Crystal & Functional & Remark & Gravimetric density [g/cm3] \\
\hline
melt-quenched amorphous Ta-Si-Hf-Bi-O (cation ratio Ta:Si:Hf:Bi = 71:14:9:6) & ML-r2SCAN+rVV10 & a learned potential made the glass & 7.0 \\
amorphous Fe65P27Ta8 & ML-r2SCAN meta-GGA & a learned potential made the glass & 8.0 \\
melt-quenched amorphous silver-silicon-antimony-selenium (9 at.% Ag, 21 at.% Si, 7 at.% Sb and 63 at.% Se) & ML-r2SCAN+rVV10 & a learned potential made the glass & 4.3 \\
amorphous Ti47Mg25Ca22Co6 oxynitride with 28% N & ML-r2SCAN+rVV10 & a learned potential made the glass & 3.6 \\
melt-quenched amorphous indium-arsenic-selenium-sulfur (27 at.% In, 21 at.% As, 42 at.% Se and 10 at.% S) & ML-r2SCAN+rVV10 & a learned potential made the glass & 5.1 \\
melt-quenched amorphous Zr-Ti-Al-O (cation ratio Zr:Ti:Al = 55:41:4) & ML-r2SCAN+rVV10 & a learned potential made the glass & 4.8 \\
melt-quenched amorphous gallium-tellurium-selenium-sulfur (13 at.% Ga, 63 at.% Te, 8 at.% Se and 16 at.% S) & ML-r2SCAN+rVV10 & a learned potential made the glass & 5.1 \\
melt-quenched amorphous gallium-germanium-tellurium-sulfur (18 at.% Ga, 6 at.% Ge, 35 at.% Te and 41 at.% S) & ML-r2SCAN+rVV10 & a learned potential made the glass & 4.3 \\
amorphous Zr53P27Ni20 oxide & ML-r2SCAN+rVV10 & a learned potential made the glass & 4.5 \\
melt-quenched amorphous Te-Ti-Ge-Al-O (cation ratio Te:Ti:Ge:Al = 64:18:14:4) & ML-r2SCAN+rVV10 & a learned potential made the glass & 5.0 \\
melt-quenched amorphous Pb-Si-Ta-O (cation ratio Pb:Si:Ta = 53:37:10) & ML-r2SCAN+rVV10 & a learned potential made the glass & 6.5 \\
melt-quenched amorphous Ta-Ti-Nb-La-O (cation ratio Ta:Ti:Nb:La = 57:15:14:14) & ML-r2SCAN+rVV10 & a learned potential made the glass & 6.6 \\